La6NbZnO2 (C2/m), (3 1 -1) slab / ML-RPBE / RPBE adsorption energy of N -2.30 eV
C12H19N3O5 (C2), (1 0 0) slab / ML-RPBE / RPBE adsorption energy of N 2.40 eV
Ba3Fe2O5F2 (I4/mmm), (1 0 1) slab / ML-r2SCAN / ΔE_NH2* (r2SCAN) 0.17 eV
Pt2Zn13 (P-1), (001) surface / an ML model of the study of adsorption in HSE06 (starting from r²SCAN's structures) / OH adsorption energy (HSE06) -0.12 eV
TlZn4Ag4Se (Cmcm), (0 0 1) slab / ML-RPBE / ΔE_ads(CO) at the RPBE level 0.02 eV
Ba2Pd3PtTl2In2 (Pm), (1 0 -1) slab / ML-RPBE / RPBE adsorption energy of O 0.12 eV
LiPH2S2 (C2/m), (001) surface / an ML model of the study of adsorption in HSE06 (starting from r²SCAN's structures) / OH adsorption energy (HSE06) 1.74 eV
Zr8GeSi7 (P-1), (0 1 0) slab / an ML model of the study of adsorption in HSE06 (starting from r²SCAN's structures) / HSE06 adsorption energy of H -0.36 eV
Gd3AlN4 (Pmn2_1), (0 1 0) slab / ML-RPBE / ΔE_ads(H2O) at the RPBE level -0.84 eV
MoO3·H2O (P1), (1 -1 0) slab / an ML model of the study of adsorption in HSE06+D4 (starting from r²SCAN+rVV10's structures) / E_ads of CO (HSE06+D4) -0.39 eV
V4Si5As3 (C2), (0 0 1) slab / an ML model of the study of adsorption in HSE06+D4 (starting from r²SCAN+rVV10's structures) / adsorption energy of sulfur from HSE06 with the D4 dispersion correction -1.52 eV
Ge3AsP2 (C2/m), (3 1 -1) slab / an ML model of the study of adsorption in HSE06 (starting from r²SCAN's structures) / HSE06 adsorption energy of H 0.14 eV
Ti3Br2P2 (Cmmm), (010) surface / ML-RPBE / RPBE adsorption energy of H 0.64 eV
TiW2Re (F-43m), (1 0 0) slab / an ML model of the study of adsorption in HSE06+D4 (starting from r²SCAN's structures) / adsorption energy of sulfur from HSE06 with the D4 dispersion correction -3.69 eV
Fe5Ni4 (I4/mmm), (1 1 2) slab / an ML model of the study of adsorption in HSE06+D4 (starting from r²SCAN's structures) / adsorption energy of carbon from HSE06 with the D4 dispersion correction 2.04 eV
yttrium oxyborate (Ia-3), (1 1 1) slab / ML-r2SCAN / O adsorption energy (r2SCAN) 1.65 eV
Th4Ag2O (C2/m), (0 0 1) slab / an ML model of the study of adsorption in HSE06 (starting from r²SCAN+rVV10's structures) / HSE06 adsorption energy of S -3.42 eV
FeRh2Zn (Amm2), (1 3 1) slab / an ML model of the study of adsorption in HSE06+D4 (starting from r²SCAN's structures) / E_ads of CO (HSE06+D4) -2.29 eV
Cr3ZnC2 (P6_3/mmc), (0001) slab / ML-RPBE / ΔE_ads(CO) at the RPBE level -1.65 eV
Hf3CN2 (Immm), (0 3 1) slab / an ML model of the study of adsorption in HSE06 (starting from r²SCAN's structures) / HSE06 adsorption energy of Cl -2.26 eV
InP (F-43m), (110) surface / ML-RPBE / ΔE_ads(COOH) at the RPBE level 0.19 eV
MgHgTl (P6_3/mmc), (10-10) slab / ML-RPBE / RPBE adsorption energy of C 4.10 eV
Ga4Al2Te3S3 (Cm), (0 1 0) slab / an ML model of the study of adsorption in HSE06+D4 (starting from r²SCAN+rVV10's structures) / adsorption energy of sulfur from HSE06 with the D4 dispersion correction -0.53 eV
Mg2TaPt3 (P4/mmm), (0 0 1) slab / ML-r2SCAN / ΔE_OH* (r2SCAN) -1.47 eV
Ni2HgCd (F222), (1 0 0) slab / an ML model of the study of adsorption in HSE06+D4 (starting from r²SCAN's structures) / adsorption energy of hydrogen from HSE06 with the D4 dispersion correction -0.55 eV
MgZnBi (P-3m1), (11-20) slab / ML-RPBE / ΔE_ads(CO) at the RPBE level -0.25 eV
Be3Zn3Au2 (Pmma), (1 1 2) slab / ML-r2SCAN / ΔE_OH* (r2SCAN) -1.64 eV
Ni2TiPb (Fm-3m), (110) surface / ML-r2SCAN / ΔE_CO* (r2SCAN) -2.15 eV
HfSc2CO2 (C2/m), (0 0 1) slab / an ML model of the study of adsorption in HSE06+D4 (starting from r²SCAN's structures) / adsorption energy of fluorine from HSE06 with the D4 dispersion correction -3.25 eV
Ga8Al7Ge2SiAs14 (Cm), (001) surface / an ML model of the study of adsorption in HSE06 (starting from r²SCAN's structures) / HSE06 adsorption energy of S -0.62 eV
FeCoGe2 (P6/mmm), (10-10) slab / ML-r2SCAN / H adsorption energy (r2SCAN) -0.37 eV
Tl3Ac2BiS6 (C2/m), (1 0 1) slab / an ML model of the study of adsorption in HSE06+D4 (starting from r²SCAN's structures) / adsorption energy of hydrogen from HSE06 with the D4 dispersion correction 0.68 eV